| formula | space group | method | result |
|---|---|---|---|
| orthorhombic Be4NiO5 | Pnnm | ML-r2SCAN+U and HSE06 | ε_inf 3.3 |
| CaN | P42/m | ML-HSE06 | ε_inf 5.4 |
| rhombohedral Ba7Zr2P4O21 | R-3m | ML-r2SCAN | ε_inf 3.4 |
| Ca3ZnCoO6 | P21 | ML-HSE06 | ε_inf 4.6 |
| rhombohedral MnWF6 | R-3 | ML-HSE06 | ε_inf 2.3 |
| Mo3Se2S4 | P-6m2 | ML-r2SCAN and r2SCAN+rVV10 | ε_inf 12 |
| monoclinic AgGeTeO6 | C2/c | ML-HSE06 | ε_inf 4.9 |
| rhombohedral Mg4Se3S | R3m | ML-r2SCAN | clamped-ion permittivity ε_∞ computed with the r2SCAN functional 4.1 |
| monoclinic Sc6TiAg6Se11S3 | P21 | ML-r2SCAN | clamped-ion permittivity ε_∞ computed with the r2SCAN functional 9 |
| orthorhombic Sr2PdH4 | Pnma | ML-HSEsol | ε_inf 5.5 |
| rhombohedral Sr8Ca18HgO27 | R-3m | ML-r2SCAN | clamped-ion permittivity ε_∞ computed with the r2SCAN functional 3.6 |
| trigonal Cs3KFeCrO8 | P3m1 | ML-r2SCAN+U and HSE06 | ε_inf 2.8 |
| monoclinic W2O5Br2 | C2/m | ML-r2SCAN | ε_inf 5.6 |
| RhSnF7 | Imma | ML-PBEsol+U | ε_inf 2.6 |
| tetragonal BaZn6Ge4O14 | I-42m | ML-r2SCAN | ε_inf 3.6 |
| triclinic Ca2FeWO6 | P1 | ML-HSE06 | ε_inf 4.5 |